Surrogate-model predictions

surrogate DFT-HSE06 predicts that the complex formed by a silver-for-silicon substitution and a boron-for-silicon substitution (Ag_Si–B_Si) in β-trisilicon tetranitride [P6₃/m, No. 176] has a complex binding energy (Fermi energy at the conduction band edge, positive = bound) of -1.27 eV.
estimated DFT-HSE06 gives the complex formed by a magnesium-for-silicon substitution and an oxygen-for-silicon substitution (Mg_Si–O_Si) in 4H-carborundum [P6₃mc, No. 186] a complex binding energy (Mg_Si⁻² + O_Si⁺¹ -> (Mg_Si-O_Si)⁻¹, positive = bound) of 1.79 eV.
surrogate DFT-HSE06 predicts that the complex formed by a lanthanum-for-hafnium substitution and a sodium-for-hafnium substitution (La_Hf–Na_Hf) in polar orthorhombic hafnium dioxide [Pca2₁, No. 29] has a complex binding energy (Fermi energy at the conduction band edge, positive = bound) of -0.3 eV.
estimated DFT-HSE06 predicts that the complex formed by a silicon-for-aluminum substitution and a copper interstitial defect (Si_Al–Cuᵢ) in alpha-aluminium oxide [R3̄c, No. 167] has a complex binding energy (Fermi energy at mid-gap, positive = bound) of -0.18 eV.
ML-DFT-r2SCAN gives titanium interstitial migration in diamond-cubic germanium (q=0) a migration barrier of 1.19 eV.
ML-predicted DFT-HSE06 gives the complex formed by a manganese-for-gallium substitution and a sodium interstitial defect (Mn_Ga–Naᵢ) in monoclinic gallia a complex binding energy (Fermi energy at the conduction band edge, positive = bound) of 0.55 eV.
ML-predicted DFT-HSE06 gives Be on Si's site next to Si on Zr's site in ZrSiO4 [I41/amd] (remark: shallow levels aren't counted) a trap level E_t − E_v (-4/-3) of 6.09 eV.
ML-predicted DFT-HSE06 gives the complex formed by an aluminum-for-silicon substitution and an iron interstitial defect (Al_Si–Feᵢ) in quartz (silicon(IV) oxide) [P3₂21, No. 154] a complex binding energy (neutral pair from neutral constituents, positive = bound) of 4.44 eV.
ML-predicted DFT-HSE06 predicts that the complex formed by a carbon-for-nitrogen substitution and a tin-for-boron substitution (C_N–Sn_B) in hexagonal boron nitride has a complex binding energy (C_N⁻¹ + Sn_B⁻¹ -> (C_N-Sn_B)⁻², positive = bound) of -0.37 eV.
surrogate DFT-r2SCAN gives ruthenium interstitial migration in rhombohedral lithium metatantalate (q=+2) a migration barrier of 2.41 eV.
ML-estimated DFT-HSE06 gives Si on C's site next to Sn on C's site in C [Fd-3m] (remark: shallow levels aren't counted) a trap level E_t − E_v (0/+1) of 1.18 eV.
ML-DFT-HSE06 predicts that the complex formed by a sodium-for-gallium substitution and a tungsten-for-gallium substitution (Na_Ga–W_Ga) in wurtzite gallium mononitride has a complex binding energy (Fermi energy at the valence band edge, positive = bound) of 1.14 eV.